Surrogate-model predictions

At the ML-r2SCAN+rVV10 level, TiB(001) [Pnma] deposited on Ni₃Sn₄(100) [C2/m] shows a work of separation of 3.4 J/m2.